{"compound": "Sc16Ir3Se5S6", "space_group": "P21/c", "method": "ML-r²SCAN", "B_0 [GPa]": 89}
{"compound": "F6 Mn1 Tl1", "space_group": "P-1, No. 2", "method": "ML-r2SCAN+U", "B_0 [GPa]": 29.6}